Surrogate-model predictions

[estimated DFT-r2SCAN] Sc2O3 [Ia-3], La migration by the vacancy mechanism, bixbyite, on Sc's site, paired with a vacancy of Sc, charge -3: migration barrier = 2.84 eV